{"formula": "tetragonal Ca2NiPd6Zn", "sg": "P4mm, tetragonal", "xc": "ML-r2SCAN", "unscreened Drude plasma frequency ħω_p [eV]": 3.2}
{"formula": "junction between Si0.75Ge0.15625Sn0.09375 and SiGe (Ge content 9.375%), (001) orientation, at the in-plane lattice constant of Si", "xc": "ML-HSE06 + spin-orbit coupling", "estimated band gap of Si0.75Ge0.15625Sn0.09375 [eV]": 0.6}
{"formula": "tetragonal Sn3Sb", "sg": "P4/mmm, tetragonal", "xc": "ML-r2SCAN+rVV10", "mean interband ε″ (800–2500 nm)": 63}
{"formula": "monoclinic K9RbCa2Hf2H22", "sg": "Pc, monoclinic", "xc": "ML-r2SCAN", "splitting of the top two valence bands [eV]": 0.00}